# Surrogate-model predictions for known or invented materials

Formula	Symmetry	Case	Functional	Remark	Result
Sc₂CuSi₂	P4/mbm, No. 127	-	ML-r²SCAN	-	bulk modulus B 112 GPa
BiO(NO3)	P21/c	(20-1) surface	ML-r²SCAN	-	ionisation energy 7.8 eV
CsCuSe2	P21/c	(111) surface	ML-r²SCAN	-	E_surf 0.2 J m⁻²
ZrAs	Cmcm	(010) surface	ML-RPBE	-	RPBE ΔE_ads(*O) -2.2 eV
SrCu₃(0001) slab	P6₃/mmc, No. 194	-	ML-PBEsol	-	work function Φ 2.6 eV
AuIrTe4	P-1	-	ML-r²SCAN+rVV10	-	plasma frequency 1.8 eV
monolayer HfSe₂ supported on Cd (10-10)	-	-	ML-r²SCAN+rVV10 with HSE06 band edges	this method failed a lab check	n-type SBH 0.2 eV
K₂CuVSe₂S₂	P-1, No. 2	-	ML-HSE06+D3	-	estimated band-gap energy 2.0 eV
Sr-terminated SrVO₃ (001)/Cu (111) interface	-	-	ML-r²SCAN+rVV10	this method failed a lab check	interfacial cleavage energy 1.0 J m⁻²
ZrNiPdAl(0001) slab	P6₃mc, No. 186	-	ML-r²SCAN	-	E_surf 2.0 J m⁻²
CdSnP₂	I-42d, No. 122	P-on-Sn antisite	ML-r²SCAN with HSE06 band edges	further charges may be stable	(0/1+) level relative to the valence band maximum 1.2 eV
BiHgO₂	R-3m, No. 166	-	ML-r²SCAN	-	estimated band-gap energy 0.0 eV
K₀.₅Ag₀.₅Ta₀.₇₅Nb₀.₂₅O₃/AgNbO₃ heterojunction, coherently strained to (001)-oriented NdGaO₃	-	-	an ML model of a dielectric-dependent hybrid+SOC	this method failed a lab check	conduction band lineup (second layer measured from the first layer) -0.5 eV
Be₄SbSe₂Br	I-42m, No. 121	-	ML-r²SCAN	-	estimated band-gap energy 2.0 eV
TiO2-terminated SrTiO₃ (001)/Os (0001) interface	-	-	ML-r²SCAN+rVV10	this method failed a lab check	interfacial cleavage energy 1.8 J m⁻²
Hf₅Al₃N (10-10) [P6₃/mcm] on top of AlGaAs₂ (100) [P-4m2] [zincblende (110)]	-	-	ML-r²SCAN+rVV10	this method failed a lab check	work of separation (WoS) 2.0 J m⁻²